Rough figures, taken from calculations and perturbed at random.

System: Y-doped Ru at 700 K; functional: approximate DFT (r2SCAN); segregation energy at the deepest site: about -1.63 eV.
We consider Ca-doped Mo at 550 K, for which the approximate DFT (r2SCAN) segregation energy at the deepest site is about -1.90 eV.
For Y-doped Cu at 450 K, the segregation energy at the deepest site at the approximate DFT (r2SCAN) level of theory is about -1.77 eV.
Here the segregation energy at the deepest site for Ru in Ag at 450 K is given by approximate DFT (r2SCAN) as about -0.5 eV.
The segregation energy at the deepest site that approximate DFT (r2SCAN) assigns to Y-doped Ta at 400 K is -1.32 eV.
Approximate DFT (r2SCAN) predicts the segregation energy at the deepest site for Y-doped Cu at 450 K to be about -1.5 eV.
Turning to Ru-doped Rh at 550 K, the approximate DFT (r2SCAN) segregation energy at the deepest site amounts to -0.11 eV.
Applied to Rh in Ni at 850 K, approximate DFT (r2SCAN) gives the segregation energy at the deepest site as -0.25 eV.
For Pd-doped Ag at 450 K, we find the approximate DFT (r2SCAN) segregation energy at the deepest site to be about -0.02 eV.
The approximate DFT (r2SCAN) functional places the segregation energy at the deepest site for Ga-doped Pt at 800 K at -0.37 eV.
Note on F-doped Co at 700 K: segregation energy at the deepest site with approximate DFT (r2SCAN) is about -2.15 eV.
The approximate DFT (r2SCAN) data give the segregation energy at the deepest site for Na in Ta at 500 K as -1.2 eV.
The segregation energy at the deepest site that approximate DFT (r2SCAN) assigns to Zr-doped Ir at 750 K is about -1.2 eV.
Based on approximate DFT (r2SCAN), the segregation energy at the deepest site for La-doped Cu at 900 K is estimated at about -2.42 eV.
